Estimated by a model fitted to DFT

Task: estimate the estimated HSE06 result for a complex of substitutional Hf on the Ga sublattice and Nb replacing a Ga atom in zinc-blende GaAs.
Answer: binding energy (positive if they attract) (Hf_Ga(+1) + Nb_Ga(+1) → Hf_Ga–Nb_Ga(+2)) -0.18 eV

Task: estimate the ML-predicted HSE06 result for one Be atom in place of a host Hf atom directly beside one F atom in place of a host O atom in HfO2 in Pca21.
Answer: neutral binding energy 5.13 eV